Surrogate-model predictions

At the ML-estimated r2SCAN+rVV10 level, cubic HoTl(100) on top of hexagonal Nb5N6(10-10) shows an interfacial work of separation of 4.29 J/m2.